According to ML-r2SCAN+rVV10, amorphous Al87Co13 oxide (remark: a learned potential made the glass) has a formation energy per atom (E_form) of -3.07 eV/atom.
According to ML-HSE, Rb2UB2O7 (space group C2/c) has a predicted band gap of 4.20 eV.
At the ML-r2SCAN+rVV10 level, amorphous Te36Ge13P51 (remark: a learned potential made the glass) shows a formation energy per atom (E_form) of 0.14 eV/atom.
According to ML-r²SCAN, NaScO2 (space group C2/c, #15) (at a temperature of 300 K) has an isotopically pure lattice thermal conductivity of 8.3 W/m·K.
According to ML-DD-RSH-CAM, an interstitial hydrogen atom in potassium tellurite (space group P-3, #147) (remark: further charges may be stable) has a (1+/0) charge transition level above the VBM of 4.54 eV.
According to ML-BEEF-vdW, on RPBE's structures, the (221) surface of Y3RuIn2 (space group Cmmm) has an O adsorption energy (BEEF-vdW) of -2.61 eV.
According to ML-r²SCAN, SrUO2(MnO3)2 (space group P-1) has a bulk elastic modulus of 87 GPa.
At the ML-r2SCAN+rVV10 level, a stack of two PtTeSe monolayers (remark: this method failed a lab check) shows a W_sep of 0.387 J/m^2.
At the ML-r²SCAN level, ZrO2 with a Tl3Al metal gate (remark: a learned potential made the glass; this method failed a lab check) shows an EWF of 3.76 eV.
At the ML-r2SCAN+rVV10 level, the pyrite-type PtAs2(100)/orthorhombic Ir2Si(100) interface (remark: this method failed a lab check) shows an ideal work of separation of 3.27 J/m^2.
According to ML-r2SCAN with hybrid band edges, the monolayer WSe2–BO0.33N0.78 interface (remark: a learned potential made the glass; this method failed a lab check) has a conduction band lineup (insulator measured from the semiconductor) of 2.05 eV.
At the ML-HSE level, Ca2Sc2O5 (space group Pnma, #62) shows a predicted band gap of 5.04 eV.
At the ML-r²SCAN level, K2Zn2(SO3)Cl4 (space group P21/m, #11) shows a modulus of rigidity of 8.0 GPa.
At the ML-r2SCAN+rVV10 level, amorphous As41Sb31Te25Ga3 (remark: a learned potential made the glass) shows a modulus of elasticity in tension of 27.5 GPa.
At the ML-HSE06 + SOC level, the GaPSb (31.25% Sb)/Zn0.5Mg0.5S0.875Te0.125 heterojunction, strained to GaAs (001) (remark: this method failed a lab check) shows a conduction band lineup (second layer measured from the first layer) of -0.01 eV.
At the ML-HSE level, a nitrogen interstitial in SrZrN2 (space group P4/nmm, #129) (remark: further charges may be stable) shows a (1+/0) charge transition level above the VBM of 1.01 eV.